ML estimates for materials that may not exist (not calculations).

compound, symmetry, theory, elastic constant C66 [GPa]
Cd2ReF8, C2/m, ML-r²SCAN, 9.5
YbCoGe5, P4/mmm, ML-r²SCAN, 47.6
BPTe, Pca21, ML-r²SCAN, 54.0
LiBe2BO4, "I-42m, No. 121", ML-r²SCAN, 167.1
Mg2Zn5Ga2Cu6, I41/amd, ML-r²SCAN, 36.1
Pt5AuP, "P4/mmm, No. 123", ML-r²SCAN, 119.5
Na3Sb3O6(PO4)2, "P2_1/c, No. 14", ML-r²SCAN, 62.3
LaPtBN, "P4/nmm, No. 129", ML-r²SCAN, 122.3
SrAgGa2Al, "Imm2, No. 44", ML-r²SCAN, 29.6
La4Si3Ge, "Pmm2, No. 25", ML-r²SCAN, 67.8
ScZn2Ge2, "I4/mmm, No. 139", ML-r²SCAN, 33.8
AgCuPtS2, P-4m2, ML-r²SCAN+rVV10, 14.9
Ir2PtIn4, I4/mmm, ML-r²SCAN, 68.4
Zr2BCuGa4, "Amm2, No. 38", ML-r²SCAN, 108.6
RbOsO3N, Pnma, ML-r²SCAN, 8.3
Fe2Ho4Ir3, C2/m, ML-r²SCAN, 48.0
BaY2F8, "I222, No. 23", ML-r²SCAN, 34.9
SrCoRhP2, "I-4m2, No. 119", ML-r²SCAN, 67.1
La2Pd4Ge3Si, "P-4, No. 81", ML-r²SCAN, 28.4
Rh3Cu2Ga4, "C2/m, No. 12", ML-r²SCAN, 83.2
YPd2Cu3, "Cmcm, No. 63", ML-r²SCAN, 42.2
RbCrP2S7, C2, ML-r²SCAN and HSE06, 18.6
K3NaW2O8, "C2/c, No. 15", ML-r²SCAN, 14.5
La2SbTe9Pt6Rh8, "Amm2, No. 38", ML-r²SCAN, 40.2